Output of a DFT surrogate for real and hypothetical materials:

At the ML-r2SCAN+rVV10 level, the (001) surface of MgZnTe2 (space group I-42d) (from the bulk band edges) shows an ionization potential of 6.16 eV.

At the ML-r²SCAN level, a neutral S vacancy in MoNb3S6 (space group P6322) (S-rich) shows a formation energy of 3.84 eV.

At the ML-r²SCAN level, the ScCu/3C-SiC(110) interface shows an interface energy of 1.07 J/m².

At the ML-r2SCAN+rVV10 level, a dilute Mn solute in Bi (space group C2/m) shows a heat of solution from its element of 0.73 eV.

At the ML-DD-RSH-CAM with spin-orbit coupling level, Ag2AlBO4 (space group I-4) shows an estimated band gap of 3.86 eV.

According to ML-HSE06 + SOC, the AlAs1−xSbx (x = 0.1875)/AlxIn1−xAs (x = 0.5625) interface (substrate: GaAs(001)) (remark: this method failed a lab check) has a hole barrier from the first layer into the second of 0.00 eV.

At the ML-r2SCAN with HSE06's shift level, a-Te-Hf-Sn (23 at.% Hf and 20 at.% Sn, balance Te) (remark: a learned potential made the glass; this method failed a lab check) shows an estimated Tauc gap of 1.07 eV.

At the ML-r²SCAN level, a dilute Sn impurity in Ag shows a heat of solution from its element of 0.04 eV.

According to ML-r2SCAN+U, YCo(BO3)2 (space group R-3, No. 148) (remark: without LO-TO splitting) has a highest zone-center phonon frequency of 1262 cm⁻¹.

At the ML-r2SCAN+rVV10 level, the (20-25) surface of Ba6PdP2N (space group R3m) shows a surface energy of 0.44 J/m².

At the ML-r2SCAN+rVV10 level, the GeAs2S5 (100) surface (space group Pba2, No. 32) (from the bulk band edges) shows an ionization potential of 6.09 eV.

At the ML-r2SCAN with HSE06 band edges level, the W5Si3/Si(110) interface (remark: this method failed a lab check) shows an electron barrier of 0.54 eV.

At the ML-HSE level, the BaCu2Ge2O7 (001) surface (space group Pnma, No. 62) (from the bulk band edges) shows an ionization potential of 7.22 eV.

At the ML-r2SCAN+rVV10 with HSE06 band edges level, the Ni(100)/ML Sb2Te3 contact (remark: this method failed a lab check) shows an electron barrier of -0.18 eV.

According to ML-r2SCAN+rVV10, La4Ba3F (space group Cmmm) has an estimated band gap of 0.00 eV.

At the ML-r²SCAN level, Ca2Pd2Bi (space group P1, No. 1) shows a shear modulus of 20.6 GPa.